Every entry in this file is a machine-learned estimate of what the listed functional would return, not a calculated or measured result. Some random noise has been added.

If you need the segregation energy per atom (most stable interface position minus a position inside the semiconductor) for one F atom in an interstitial position at the boundary between Si(110) and a film of RhSi (remark: an idealized interface), surrogate r2SCAN gives about -1.16 eV.
With exchange and correlation described by surrogate HSE06, the binding energy (energy released when two neutral defects form a neutral pair) for Br substituting for S next to a single Zn adatom in monolayer WS2 is 2.5 eV.
The surrogate r2SCAN+rVV10 value of the relaxed separation work for Ir(111) on β-YF3-type YF3(111) with Zr at a coverage of 0.33 ML where the two meet (remark: this method failed a lab check: a work of adhesion's change between two substrates) is 1.28 J/m2.
Q: What is the surrogate r2SCAN interfacial dopant segregation energy for the Nb3Ga2/Si(110) heterointerface hosting Ga substituting for Si (remark: an idealized interface)? A: -0.8 eV.
Evaluating the interfacial work of separation (both surfaces relaxed, impurity retained by the one that binds it more strongly) for an overlayer of Bi(0001) on corundum-type Al2O3(0001) with Cl at a dose of 1.2e15 cm^-2 at the buried interface (remark: this method failed a lab check: a work of adhesion's change between two substrates) with surrogate r2SCAN+rVV10 gives 0.8 J/m2.
What does surrogate r2SCAN+rVV10 give for the work of separation (relaxed, with the impurity staying on whichever surface gives the lower energy) of an overlayer of Pd(111) on HfO2(210) (polar orthorhombic hafnia structure) with P at 13.1 atoms per nm² at the buried interface (remark: this method failed a lab check: a work of adhesion's change between two substrates)? 1.0 J/m2.
The entry for a single Sc interstitial at an interface site in the Pt3Pb (relaxed from COD 1523554)/Si(001) stack (remark: an idealized interface) records the surrogate r2SCAN segregation energy as about -2.65 eV.
The short answer is that the surrogate r2SCAN work of separation (relaxed, with the impurity staying on whichever surface gives the lower energy) for Pt(111) deposited over C impurities at 9.0e14 cm⁻² on B-ended TiB2(0001) (aluminium diboride structure) (remark: not checked against measurements) is about 2.41 J/m2.
In the case of a defect pair in Ge with Zr at a site normally held by Ge next to the B interstitial, the binding energy (drop in energy from two distant neutral defects to one neutral pair) from surrogate HSE06 is 1.8 eV.
